Throughout this document, values are a machine-learned model's estimates of what the named functional would produce, not calculations or measurements. Some random noise has been added.

For the nearest-neighbour pair of Br occupying one Ge site and one Fe atom in an interstitial position in SiGe (F-43m), we find the estimated HSE06 neutral-state binding energy to be 1.9 eV.
Estimated dopant segregation energy for a single Zr interstitial in the interfacial region of RhO2 (relaxed from COD 1538934)/Si(110) (remark: an idealized interface) (estimated r2SCAN): -3.2 eV.
With exchange and correlation described by estimated HSE06, the pair binding energy (energy of the isolated neutral defects minus that of the neutral pair) for a pair of adjacent defects in GaN (P63mc) comprising a single Cd atom replacing Ga and one C atom in place of a host Ga atom is about 3.73 eV.
For reference, the estimated r2SCAN best-site segregation energy for a single Zn interstitial at the Si(110) face beneath a layer of V (remark: an idealized interface) is about -1.4 eV.
The estimated HSE06 prediction for the binding energy (cost of moving the two defects far apart, all species neutral) of the first-neighbour pair formed by Ru substituting for Ge and interstitial H in germanium is 2.0 eV.
